two-layer VS2Cl2 / ML-r2SCAN+rVV10 (remark: this method failed a lab check) / reversible work of separation per unit interface area: 0.22 J m-2
Ti3Sb/a-HfO2 interface / ML-r2SCAN meta-GGA (remark: a learned potential made the glass) / unrelaxed work of separation: 2.3 J m-2